Machine-learning estimates for materials that may not exist (not first-principles results):

Formula & Symmetry & System & Method & Remark & Result \\
\hline
AlGe$_{2}$Se & P6$_{3}$/mmc & Cl$_\text{Se}$ center, at the chemical potential limit most favorable to the defect & ML-r2SCAN with HSE06 band edges & further charges may be stable & defect formation energy at mid-gap 1.29 eV \\
Cu$_{2}$HgSiTe$_{2}$Se$_{2}$ & C2 & P$_\text{Si}$ center, at the chemical potential limit most favorable to the defect & ML-r2SCAN+rVV10 with HSE06 band edges & further charges may be stable & defect formation energy at mid-gap 1.50 eV \\
Ge$_{3}$Si$_{13}$ & P1 & Sb$_\text{Ge}$ center, at the chemical potential limit most favorable to the defect & ML-r2SCAN with HSE06 band edges & further charges may be stable & defect formation energy at mid-gap 0.67 eV \\
LaScO$_{3}$ & Pnma & Zr$_\text{Sc}$ center, at the chemical potential limit most favorable to the defect & ML-r2SCAN with HSE06 band edges & further charges may be stable & defect formation energy at mid-gap -1.48 eV \\
Rb4ZrGeSe6 & C2/c, #15 & Ge_i, growth conditions giving the lowest defect formation energy & ML-r2SCAN with HSE06 band edges & further charges may be stable & defect formation energy at mid-gap 1.38 eV \\
In2WO6 & P212121 & interstitial H & an ML model of the study of a defect (r2SCAN, against HSE06's band edges, with one trapped carrier's self-interaction removed) & further charges may be stable & ΔE$_{f}$ of the defect at midgap under optimal growth conditions for its formation -0.49 eV \\
AgP$_{15}$ & P-1 & Si$_\text{P}$ center, at the chemical potential limit most favorable to the defect & ML-r2SCAN+rVV10 with HSE06 band edges & further charges may be stable & defect formation energy at mid-gap 0.98 eV \\
Cd3BeS4 & I-42m & Eu on Cd's site & an ML model of the study of a defect (r2SCAN, against HSE06's band edges) & further charges may be stable & ΔE$_{f}$ of the defect at midgap under optimal growth conditions for its formation 1.04 eV \\
Mn$_{3}$Si$_{2}$O$_{9}$ & P-3m1 & Mg$_\text{Si}$ center & an ML model of the study of a defect (r2SCAN, against HSE06's band edges) & further charges may be stable & ΔE$_{f}$ of the defect at midgap under optimal growth conditions for its formation 2.82 eV \\
La2Sn2O5 & R-3m & interstitial Sn, in the growth that favours it most & ML-r2SCAN with HSE06 band edges & further charges may be stable & defect formation energy at mid-gap 2.53 eV \\
BS$_{2}$ & P2$_{1}$/c & H$_\text{i}$ center, at the chemical potential limit most favorable to the defect & ML-r2SCAN+rVV10 with HSE06 band edges & further charges may be stable & defect formation energy at mid-gap 1.69 eV \\
BaHg$_{3}$TiN$_{4}$ & Cm & Hg$_\text{Ba}$ center, at the chemical potential limit most favorable to the defect & ML-r2SCAN with HSE06 band edges & further charges may be stable & defect formation energy at mid-gap 1.72 eV \\
CaZnSi$_{2}$O$_{6}$ & C2/c & Si$_\text{Zn}$ center, at the chemical potential limit most favorable to the defect & ML-r2SCAN with HSE06 band edges & further charges may be stable & defect formation energy at mid-gap 1.02 eV \\
Ca$_{12}$La$_{2}$Ga$_{14}$Au$_{2}$O$_{37}$ & Pm & Vac$_\text{O}$ center, at the chemical potential limit most favorable to the defect & ML-r2SCAN with HSE06 band edges & further charges may be stable & defect formation energy at mid-gap 2.57 eV \\
C$_{6}$H$_{6}$CoN$_{8}$O$_{4}$ & P1 & N$_\text{C}$ center, at the chemical potential limit most favorable to the defect & ML-r2SCAN with HSE06 band edges & further charges may be stable & defect formation energy at mid-gap 1.62 eV \\
thoreaulite (SnTa$_{2}$O$_{6}$) & - & Ga$_\text{i}$ center, at the chemical potential limit most favorable to the defect & ML-r2SCAN with HSE06 band edges & further charges may be stable & defect formation energy at mid-gap 1.51 eV \\
BaZnGeSe$_{4}$ & Ama2 & Vac$_\text{Zn}$ center, at the chemical potential limit most favorable to the defect & ML-r2SCAN with HSE06 band edges & further charges may be stable & defect formation energy at mid-gap 1.08 eV \\
Ag$_{2}$CdGeS$_{4}$ & Pna2$_{1}$ & Sb$_\text{Ge}$ center & an ML model of the study of a defect (r2SCAN, against HSE06's band edges) & further charges may be stable & ΔE$_{f}$ of the defect at midgap under optimal growth conditions for its formation 0.70 eV \\
chalcopyrite AuInSe$_{2}$ & - & In$_\text{i}$ center, at the chemical potential limit most favorable to the defect & ML-r2SCAN with HSE06 band edges & further charges may be stable & defect formation energy at mid-gap 1.43 eV \\
CdZn$_{2}$Se$_{3}$ & Cc & Cl$_\text{Se}$ center & an ML model of the study of a defect (r2SCAN+rVV10, against HSE06's band edges) & further charges may be stable & ΔE$_{f}$ of the defect at midgap under optimal growth conditions for its formation 0.19 eV \\
ZnSiSbP & Cc & Si vacancy, in the growth that favours it most & ML-r2SCAN with HSE06 band edges & further charges may be stable & defect formation energy at mid-gap 1.86 eV \\
HgCd$_{2}$Se$_{3}$ & Cc & Vac$_\text{Se}$ center, at the chemical potential limit most favorable to the defect & ML-r2SCAN+rVV10 with HSE06 band edges & further charges may be stable & defect formation energy at mid-gap 1.23 eV \\
ZnTe & P6$_{3}$mc & N$_\text{Te}$ center, at the chemical potential limit most favorable to the defect & ML-r2SCAN+rVV10 with HSE06 band edges & further charges may be stable & defect formation energy at mid-gap 1.53 eV \\
olivine-type Ca$_{2}$SiSe$_{4}$ & - & Se$_\text{i}$ center, at the chemical potential limit most favorable to the defect & ML-r2SCAN with HSE06 band edges & further charges may be stable & defect formation energy at mid-gap 0.92 eV \\
ScTaO$_{4}$ & Pnc2 & Sc$_\text{Ta}$ center, at the chemical potential limit most favorable to the defect & ML-r2SCAN with HSE06 band edges & further charges may be stable & defect formation energy at mid-gap 0.40 eV \\
AgCd$_{2}$InS$_{4}$ & I-42m & Li$_\text{Cd}$ center, at the chemical potential limit most favorable to the defect & ML-r2SCAN+rVV10 with HSE06 band edges & further charges may be stable & defect formation energy at mid-gap 0.44 eV \\
ZnHfO$_{3}$ & R-3 & Zn$_\text{Hf}$ center, at the chemical potential limit most favorable to the defect & ML-r2SCAN with HSE06 band edges & further charges may be stable & defect formation energy at mid-gap 0.66 eV \\
GaAlSb$_{2}$ & P-4m2 & H$_\text{Ga}$ center, at the chemical potential limit most favorable to the defect & ML-r2SCAN+rVV10 with HSE06 band edges & further charges may be stable & defect formation energy at mid-gap 1.86 eV \\
Ag$_{2}$VO$_{2}$(AsO$_{4}$) & P-1 & H$_\text{i}$ center, at the chemical potential limit most favorable to the defect & ML-r2SCAN with HSE06 band edges & further charges may be stable & defect formation energy at mid-gap 0.45 eV \\
MgCd3S4 & P-43m & Mg vacancy, in the growth that favours it most & ML-r2SCAN+rVV10 with HSE06 band edges & further charges may be stable & defect formation energy at mid-gap 2.24 eV \\
Al$_{3}$GaSb$_{4}$ & I-42m & Sb$_\text{i}$ center & an ML model of the study of a defect (r2SCAN+rVV10, against HSE06's band edges) & further charges may be stable & ΔE$_{f}$ of the defect at midgap under optimal growth conditions for its formation 3.31 eV \\
Hg$_{2}$Mg$_{2}$ZnTe$_{5}$ & Pc & Vac$_\text{Mg}$ center, at the chemical potential limit most favorable to the defect & ML-r2SCAN+rVV10 with HSE06 band edges & further charges may be stable & defect formation energy at mid-gap 0.93 eV \\